{"compound": "Lu2In3P5", "space_group": "Cm", "method": "ML-r2SCAN+rVV10", "elastic modulus c44 [GPa]": 36.7}